ML-r2SCAN+D4 predicts that N1 S2 Sb2 Se1 (No. 58) has a predicted band gap of 0.33 eV.
ML-HSE06 predicts that amorphous Si46La33Al21 oxide (remark: a learned potential made the glass) has a predicted gap with tail states of 5.69 eV.
ML-r2SCAN+rVV10 predicts that Ru(0001) deposited on VSi-ended A15-type V3Si(001) (remark: this method failed a lab check) has a work of separation of 5.15 J/m².
ML-r2SCAN with HSE06 band edges predicts that Ta3Sb on c-BN(110) (remark: this method failed a lab check) has an electron barrier of 3.19 eV.
ML-r²SCAN gives Cu2 Li1 Nb1 S4 (No. 144) a bulk modulus of 27.5 GPa.
ML-r2SCAN+rVV10 with HSE06 band edges gives Fm-3m Cu(111) on P63/mmc Na3Sb(0001) (remark: this method failed a lab check) an electron barrier of -0.17 eV.
ML-r²SCAN predicts that Bi1 Cd8 Mg8 P31 Sn16 (101) (No. 1) has a surface energy of 0.73 J/m².
ML-r²SCAN gives amorphous La52Mo30Si18 oxide (remark: a learned potential made the glass) a formation energy of -3.10 eV/atom.
ML-r2SCAN+rVV10 with HSE06 band edges predicts that antisite Se on the Hg sublattice (Se_Hg) in Hg1 Se4 Zn3 (No. 115) (Δμ at the growth limit of lowest defect ΔHf) (remark: further charges may be stable) has a formation energy with Fermi level in mid gap of 1.40 eV.
ML-r²SCAN gives Ca2NiTe (Amm2) a predicted band gap of 0.00 eV.
ML-r²SCAN predicts that Sc2Co5SnB2 (P4/mbm) has a plasma frequency of 2.38 eV.
ML-r²SCAN gives Nb12 O5 Pb8 (No. 47) a bulk modulus of 73 GPa.
ML-r2SCAN+rVV10 predicts that H2 I1 Li1 S1 (No. 51) has a hole mass of 1.12 m_e.
ML-HSE06 predicts that amorphous Si61Al29Sc10 oxynitride with 18% N (remark: a learned potential made the glass) has a predicted gap with tail states of 4.58 eV.
ML-r2SCAN+rVV10 with HSE06 band edges predicts that the cubic AlAs(110)/rock-salt TbN(100) interface (remark: 4f levels left out) has a valence offset (film less substrate) of 0.26 eV.
ML-HSE06 gives Ba1 Hf1 O5 Si1 (130) (No. 15) (from the bulk band edges) an ionization energy of 7.36 eV.
ML-r²SCAN gives Cd2 Cs2 Te3 (No. 15) an electron effective mass of 0.219 electron masses.
ML-r²SCAN gives Pt and Sn on each other's sites in CaPtSn3 (I4mm) (charge: 0) an energy to exchange two nearby atoms of 1.09 eV.
ML-r²SCAN gives Cs7 O26 Pa5 Rb2 Te3 (No. 74) a hole mass of 2.58 m_e.
ML-r²SCAN gives Ba in Cu at 750 K a free energy of segregation to grain boundaries of -2.28 eV.
ML-r²SCAN gives In5 P3 S3 (No. 8) a hole mass of 0.79 m_e.
ML-HSE06 gives Ga1 P1 S1 Zn1 (11-20) (No. 160) (from the bulk band edges) an ionization energy of 6.02 eV.
ML-r²SCAN predicts that Al1 Sn2 Zr1 (No. 164) has a shear modulus of 25.0 GPa.
ML-r²SCAN gives Au2 Cu3 Ga2 (No. 12) a predicted band gap of 0.00 eV.